Machine-learning estimates, not calculations

crystal, theory, remark, separation work [J/m²]
cubic NdB6(111) with a TaN(10-10) (P-62m) overlayer, estimated r2SCAN+rVV10, -, 3.34
rhombohedral ZnSnF6(01-12) with a hexagonal Ru(10-11) overlayer, estimated r2SCAN+rVV10, this method failed a lab check: work of separation, 0.7
cubic YbHg(100) with an orthorhombic Ru2Si(001) overlayer, estimated r2SCAN+rVV10, -, 2.83
tetragonal PrOCl(001) with an orthorhombic CaCl2(010) overlayer, estimated r2SCAN+rVV10, -, 0.49
R-3m BaGeF6(01-12) on Pnma Ca2Si(001), estimated r2SCAN+rVV10, -, 1.47
trigonal SrZn2As2(10-11) with a hexagonal SrPd5(10-10) overlayer, estimated r2SCAN+rVV10, this method failed a lab check: work of separation, 2.2
β-K2SO4(001) with a hexagonal Hf(0001) overlayer, estimated r2SCAN+rVV10, this method failed a lab check: work of separation, 0.65
cubic MgAu(110) with a cubic AuZn(110) overlayer, estimated r2SCAN+rVV10, -, 2.38
rhombohedral Bi2GeTe4(0001) with a rhombohedral RbTbSe2(0001) overlayer, estimated r2SCAN+rVV10, -, 0.28
cubic ScF3(110) with a trigonal CuScS2(11-20) overlayer, estimated r2SCAN+rVV10, -, 0.79
I41/amd GdVO4(110) on Pna21 MgSiN2(100), estimated r2SCAN+rVV10, -, 1.46
trigonal Sb2Te(0001) with a hexagonal Zn(0001) overlayer, estimated r2SCAN+rVV10, -, 0.57